formula; case; functional; remark; ΔEf of the defect at midgap under optimal growth conditions for its formation [eV]
arsenopyrite-type IrN₂; Li interstitial defect; an ML model of the study of a defect (r2SCAN, against HSE06's band edges); further charges may be stable; 2.96